Estimates for ideal, clean interfaces

Within surrogate r2SCAN+rVV10, Y(0001) on MoB(110) (α-MoB structure) (remark: this method has passed no lab check, and failed one on pairs that react) is found to have a work of separation of 3.5 J/m². monoclinic Pd5B2 (201) covered by orthorhombic Nb2C (100) was studied in surrogate r2SCAN+rVV10, where its work of separation equals 3.9 J/m². tetragonal Cu2ZnGeS4 (110) covered by cubic MgAg (110) was studied in surrogate r2SCAN+rVV10 (remark: this method failed a lab check: work of separation), where its work of separation equals 0.9 J/m². tetragonal Cr5B3 (001) covered by cubic Ca (110) was studied in surrogate r2SCAN+rVV10, where its work of separation equals 2.6 J/m². P-6m2 MoP(0001) on Imm2 Cu2GeTe3(121) was studied in surrogate r2SCAN+rVV10, where its work of separation equals 3 J/m². Within surrogate r2SCAN+rVV10, hexagonal TaSi2 (10-10) covered by 1T'-MoTe2 (001) is found to have a work of separation of 1.4 J/m². Im-3m Cs(100) on I41/amd ScVO4(110) was studied in surrogate r2SCAN+rVV10 (remark: this method failed a lab check: work of separation), where its work of separation equals 0.9 J/m². Within surrogate r2SCAN+rVV10, R-3m Ti8C5(01-12) on F-43m LiAlGe(110) (remark: this method failed a lab check: work of separation) is found to have a work of separation of 2.4 J/m². cubic HfO2 (110) covered by tetragonal Mo5Si3 (110) was studied in surrogate r2SCAN+rVV10 (remark: this method failed a lab check: work of separation), where its work of separation equals 1.8 J/m². proustite Ag3AsS3 (11-20) covered by trigonal Ag2F (10-10) was studied in surrogate r2SCAN+rVV10 (remark: this method failed a lab check: work of separation), where its work of separation equals 0.9 J/m². cubic GaN (100) covered by orthorhombic MoP2 (010) was studied in surrogate r2SCAN+rVV10 (remark: this method failed a lab check: work of separation), where its work of separation equals 2.7 J/m². Pnma Ni2Ge(100) on Fd-3m LuIr2(100) was studied in surrogate r2SCAN+rVV10, where its work of separation equals 3.8 J/m².